Estimates from a network trained on simulations (not simulated directly):

MgNiO2 [P4_2/mmc]; ML-HSE06 + SOC; effective mass of a hole (m*h) 1.46 m_0
Sc2RuIn [P4/mmm], (001) surface; ML-DFT-r2SCAN; E_surf 1.21 J m-2
Ra2MnSe2Br2 [P-4m2]; ML-DFT-HSE06; ε_inf 4.17
ordered Zn0.5Mg0.5O [P3_121], sodium in an interstitial position (Na_i); an ML model of the study of a defect (r²SCAN, against HSE06's band edges) (remark: further charges may be stable); formation energy of the defect with the Fermi level at mid-gap, under growth conditions that favour it 0.47 eV
Ga31SbO48 [P1], (01-2) slab; ML-DFT-r2SCAN; E_surf 1.12 J m-2
beryllium selenide (BeSe) [F-43m]; ML-HSE06+D3; εs 7.3
BaB2Te4 [Cccm], native boron interstitial (B_i); ML-DD-RSH-CAM (remark: further charges may be stable); (0/−1) CTL above the VBM 1.50 eV
Ba2YSbO6 [Fm-3m]; an ML model of an optimally tuned hybrid with spin-orbit coupling; estimated energy gap 6.70 eV
C11H20Cl3NO3 [P2_1]; ML-r²SCAN+rVV10; electron effective mass 9.2 m_0
amorphous Sb18Ta18In24Se40; ML-r²SCAN with HSE06's shift (remark: a learned potential made the glass; this method failed a lab check); estimated band gap energy by the Tauc method 1.05 eV
InHfSbSe5 [P2/c]; ML-r²SCAN+rVV10; formation energy from the elements -0.82 eV/atom
CaSc4Rh5 [I4/mmm]; ML-DFT-r2SCAN; plasma frequency ωp 4.65 eV
PbI2 monolayer supported on RuAl (110); ML-r²SCAN+rVV10 with HSE06 band edges (remark: this method failed a lab check); n-SBH 0.72 eV
In0.1875Al0.625Ga0.1875P/Ge heterojunction on a (001) Si substrate; ML-HSE06 + SOC (remark: this method failed a lab check); conduction band offset Ec(Ge) − Ec(In0.1875Al0.625Ga0.1875P) 0.24 eV
Hf3CB2 [Immm], (010) slab; ML-DFT-r2SCAN; ΔE_H* (r2SCAN) -1.23 eV
Sc5Ni4Si10 [P4/mbm], (110) slab; ML-RPBE; ΔE_H (RPBE) -0.55 eV